Surrogate-model predictions

ML-estimated hybrid DFT (HSE06) gives the (H_i + N_i) complex in diamond (carbon) (remark: shallow levels aren't counted) an E_c − ε(0/-) of 0.63 eV.

estimated hybrid DFT (HSE06) gives the (Fe_Si + O_i) complex in β-trisilicon tetranitride in P6_3/m, no. 176 (remark: shallow levels aren't counted) an E_c − ε(-/2-) of 2.95 eV.

surrogate hybrid DFT (HSE06) predicts that the (Lu_Al + v_O) complex in α-aluminum(III) oxide (remark: shallow levels aren't counted) has an E_c − ε(2+/+) of 4.75 eV.

surrogate hybrid DFT (HSE06) predicts that Mg on Zr's site next to interstitial vanadium (V, which isn't a vacancy) in monoclinic ZrO2 in P21/c (remark: shallow levels aren't counted) has an E_c − ε(+/0) of 2.27 eV.